Formula  Symmetry  Case  Theory  Remark  Result
F-43m copper(I) bromide (100) with a P6$_{3}$/mmc tungsten diselenide (0001) overlayer  -  -  ML-r²SCAN+rVV10  this method failed a lab check  work of separation 0.27 J/m²
rhombohedral Ca$_{4}$Bi$_{2}$Si$_{2}$O$_{11}$  R-3c, No. 167  -  ML-r2SCAN  -  shear modulus 40.0 GPa
cubic ScHf$_{6}$N$_{8}$ (scandium hafnium nitride)  Fm-3m, No. 225  -  ML-r2SCAN  -  bulk modulus 250 GPa
monoclinic Sr$_{2}$CaUO$_{6}$ (strontium calcium uranium oxide)  P2$_{1}$/m, No. 11  $\mathrm{Ca_{i}}$ migration, ion charge: 2, path: the easiest  ML-r²SCAN on a learned potential's paths  -  migration barrier 0.48 eV